Estimated by a model fitted to DFT

{"compound": "wurtzite BeO", "space_group": "P63mc", "system": "nearest-neighbor pair of N substituting for O and C in place of one O atom", "method": "ML-HSE06", "remark": "shallow levels aren't counted", "energy of the +1/0 transition above the valence band top [eV]": 3.74}
{"compound": "monoclinic HfO2", "system": "first-neighbour pair formed by the Sc-on-Hf substitution and an extra Cr atom between lattice sites", "method": "ML-predicted HSE06", "remark": "shallow levels aren't counted", "location of ε(+1/0) above the valence band edge [eV]": 3.11}
{"compound": "α-quartz SiO2", "space_group": "P3221", "system": "nearest-neighbour configuration of the Li_i defect and the K interstitial", "method": "ML-estimated HSE06", "remark": "shallow levels aren't counted", "transition level above valence band (+2/0) [eV]": 5.03}
{"compound": "wurtzite AlN", "system": "C on N's site next to Zn on Al's site", "method": "ML-estimated HSE06", "remark": "shallow levels aren't counted", "transition level above valence band (0/-1) [eV]": 1.46}
{"compound": "InGaZnO4", "space_group": "P2/m", "system": "Sc on the Zn site paired with a vacant Zn site, an ordered alloy", "method": "ML-predicted HSE06", "remark": "shallow levels aren't counted", "location of ε(+1/-1) above the valence band edge [eV]": 0.84}
{"compound": "MgO", "space_group": "Fm-3m", "system": "Sn-on-Mg substitution adjacent to F at a site normally held by O", "method": "ML-predicted HSE06", "remark": "shallow levels aren't counted", "transition level for +3/+1 relative to the VBM [eV]": 3.69}
{"compound": "cubic C (carbon)", "space_group": "Fd-3m", "system": "substitutional Al next to a vanadium interstitial defect", "method": "surrogate HSE06", "remark": "shallow levels aren't counted", "transition level above valence band (+1/0) [eV]": 3.01}
{"compound": "rhombohedral LaAlO3", "system": "nearest-neighbor pair of a Ni atom at an interstitial site and a Li_Al substitution", "method": "ML-estimated HSE06", "remark": "shallow levels aren't counted", "transition level for -1/-2 relative to the VBM [eV]": 4.01}